Estimates, from a fitted model

# ML-estimated band gap [eV]; ML-estimated elastic modulus [GPa]
TmBr3 | 5.1, 23
EuZrS2.97Se0.03 | 1.1, 90
Ca5Se4O | 3.9, 80
K3GdS3 | 3.3, 34
Ba3V2ZnO9 | 3.2, 110
RbSbO2 | 3.0, 35
Ru0.96Nb0.04O2 | 0.60, 270
YCu0.9Ba0.1OSe | 2.6, 100
Ce0.4Eu0.6P3H8O7 | 3.2, 36
Ta2FeS6 | 1.0, 69
PrSr2S6Sb | 1.7, 63
Ce3SiB3Te11 | 1.0, 44
MgPSe2.96Te0.04 | 2.6, 43
RbMn(TeO3)2 | 3.0, 66
Hf0.1Zr0.9O2 | 5.2, 240
W0.98Ge0.02S2 | 2.1, 100